Properties predicted by machine learning for known or invented materials.

Calculations on the calcium iridium oxide Ca4IrO6 [R-3c, rhombohedral] (300 K) with ML-DFT-r2SCAN yield an isotopically pure lattice thermal conductivity of 3.5 W/m-K. Calculations on KVOCl4 [C2/m, monoclinic] with ML-DFT-HSE06 yield a predicted energy band gap of 2.47 eV. With an ML model of a learned potential, we obtain for melt-quenched amorphous gallium-germanium-arsenic-sulfur (10 at.% Ga, 24 at.% Ge, 29 at.% As and 37 at.% S) a mass density ρm of 3.89 g cm⁻³. With ML-r²SCAN+rVV10, we obtain for melt-quenched amorphous Pb-Ba-La-O (cation ratio Pb:Ba:La = 52:30:18) (remark: a learned potential made the glass) a formation energy E_f of -2.13 eV atom⁻¹.